Surrogate-model predictions

ML-r2SCAN+rVV10 predicts that bct In (101) on a TiSi2 (111) (Fddd) substrate has a work of separation of 1.22 J/m2.